Machine-learning estimates, not calculations

Calculations on Si on O's site next to Ta on Hf's site in monoclinic HfO2 (P21/c) with estimated HSE06 (remark: shallow levels aren't counted) yield a (-1/-2) double acceptor level above the valence band of 5.22 eV. With surrogate HSE06, we obtain for the Zr_Al–S_O center in alpha-Al₂O₃ (#167) (remark: shallow levels aren't counted) a (+5/+3) transition level above the valence band of 0.2 eV. With ML-predicted HSE06, we obtain for Fe on Ga's site next to interstitial vanadium (V, which isn't a vacancy) in wurtzite GaN (P63mc) an association energy for Fermi level at the conduction band minimum (> 0 is attractive) of 1.4 eV. With surrogate HSE06, we obtain for the Niᵢ–Te_O center in rutile TiO₂ (#136) an association energy for (Te_O-Niᵢ)⁺⁴ from Te_O⁺² + Niᵢ⁺² (> 0 is attractive) of 0.16 eV. With surrogate HSE06, we obtain for the Sn_Ga–I_As center in zinc-blende GaAs (remark: shallow levels aren't counted) a (+1/0) donor level above the valence band of 1.31 eV. With ML-estimated HSE06, we obtain for Hf on Ge's site next to Mo on Ge's site in alpha-quartz GeO2 (P3121) an association energy for (Hf_Ge-Mo_Ge)⁺² from Hf_Ge⁰ + Mo_Ge⁺² (> 0 is attractive) of 0.28 eV. Calculations on the Zn_Zr–Ti_Zr center in HfZrO₄ (#7) (an ordered alloy) with estimated HSE06 yield an association energy for (Ti_Zr-Zn_Zr)⁺³ from Ti_Zr⁺² + Zn_Zr⁺¹ (> 0 is attractive) of 0.24 eV. Calculations on manganese substituting for carbon adjacent to a copper interstitial in 4H-silicon carbide with ML-predicted HSE06 (remark: shallow levels aren't counted) yield a (+2/+1) double donor level below the conduction band of 2.07 eV. Calculations on the V_Be–Li_Be center in wurtzite BeO with ML-estimated HSE06 yield an association energy for neutral defects (> 0 is attractive) of 1.51 eV. With surrogate HSE06, we obtain for the Crᵢ–Bi_Si center in diamond cubic Si (#227) an association energy for (Bi_Si-Crᵢ)⁺² from Bi_Si⁺¹ + Crᵢ⁺¹ (> 0 is attractive) of -0.31 eV. Calculations on Cu migration by the interstitial mechanism in InP (F-43m) (zinc-blende, charge +2) with ML-HSE06 yield a migration barrier of 0.79 eV. With ML-r²SCAN, we obtain for Ti migration by the interstitial mechanism in AlN (P63mc) (wurtzite, charge +3) a migration barrier of 2.09 eV. With ML-estimated r²SCAN, we obtain for Pd diffusing interstitially in zinc-blende ZnSe (neutral charge state) a migration barrier of 0.46 eV. Calculations on Co diffusing interstitially in bixbyite Y₂O₃ (neutral charge state) with estimated HSE06 yield a migration barrier of 0.91 eV. Calculations on the V_Ge–Zn_Ge center in diamond-cubic Ge with ML-predicted HSE06 (remark: shallow levels aren't counted) yield a (0/-1) acceptor level above the valence band of 0.06 eV. Calculations on Ta diffusing interstitially in zinc-blende AlAs (2+ charge state) with estimated r²SCAN yield a migration barrier of 2.02 eV. With ML-predicted HSE06, we obtain for the Fᵢ–Ca_In center in bixbyite In₂O₃ (#206) an association energy for (Ca_In-Fᵢ)⁻² from Ca_In⁻¹ + Fᵢ⁻¹ (> 0 is attractive) of -0.02 eV. With estimated HSE06, we obtain for N on Si's site next to interstitial F in zinc-blende SiGe (F-43m) (an ordered alloy) an association energy for Fermi level in the middle of the gap (> 0 is attractive) of 0.85 eV. With ML-HSE06, we obtain for Be on Zr's site next to Ge on Zr's site in monoclinic ZrO2 (P21/c) an association energy for Fermi level at the host's own trapped hole's level (> 0 is attractive) of 0.23 eV. Calculations on the Sn_Zn–P_Zn center in wurtzite ZnO (#186) with ML-estimated HSE06 yield an association energy for (P_Zn-Sn_Zn)⁺² from P_Zn⁺¹ + Sn_Zn⁺¹ (> 0 is attractive) of -0.07 eV. With ML-HSE06, we obtain for the Feᵢ–Br_C center in cubic diamond (C) an association energy for neutral defects (> 0 is attractive) of 2.83 eV. Calculations on the Zr_Mo–P_S center in 2H-MoS₂ (#194) with surrogate HSE06 yield an association energy for neutral defects (> 0 is attractive) of 0.17 eV. Calculations on the P_O–B_Si center in α-quartz SiO₂ (#154) with estimated HSE06 (remark: shallow levels aren't counted) yield a (0/-1) acceptor level below the conduction band of 3.02 eV.